Estimated by a model fitted to DFT

ML-predicted r²SCAN+rVV10 run on NaCl (110) grown on PrBr3 (10-11) finished: interfacial work of separation = 0.25 J m⁻²
ML-predicted r²SCAN+rVV10 run on Pt3Si (10-1) grown on Sr2ZnN2 (001) (remark: this method failed a lab check: work of separation) finished: interfacial work of separation = 2.07 J m⁻²
ML-predicted r²SCAN+rVV10 run on TiTc (100) grown on WN (10-10) finished: interfacial work of separation = 3.54 J m⁻²
ML-predicted r²SCAN+rVV10 run on K3OI (100) grown on triclinic HfZrO4 (001) [baddeleyite (001)] finished: interfacial work of separation = 2.07 J m⁻²
ML-predicted r²SCAN+rVV10 run on SnSe (010) (Cmcm) grown on HoNiSb (110) finished: interfacial work of separation = 1.11 J m⁻²
ML-predicted r²SCAN+rVV10 run on Nb3B2 (100) grown on MoP (10-11) finished: interfacial work of separation = 4.07 J m⁻²
ML-predicted r²SCAN+rVV10 run on Pmmn Cu3Sn(100) on Fm-3m Au(111) finished: interfacial work of separation = 2.04 J m⁻²
ML-predicted r²SCAN+rVV10 run on NbB2 (10-11) grown on Ca4As2O (001) (remark: this method failed a lab check: work of separation) finished: interfacial work of separation = 1.07 J m⁻²
ML-predicted r²SCAN+rVV10 run on Pm-3m TbMg(111) on Fddd TiSi2(001) finished: interfacial work of separation = 2.45 J m⁻²
ML-predicted r²SCAN+rVV10 run on HfRu (110) grown on Na2HgO2 (001) (remark: this method failed a lab check: work of separation) finished: interfacial work of separation = 1.75 J m⁻²
ML-predicted r²SCAN+rVV10 run on tetragonal PbTiO3 (210) grown on Cu2HgSiTe4 (001) finished: interfacial work of separation = 0.87 J m⁻²
ML-predicted r²SCAN+rVV10 run on V2AlC (0001) grown on hexagonal CdSe (0001)A (remark: this method failed a lab check: work of separation) finished: interfacial work of separation = 2.54 J m⁻²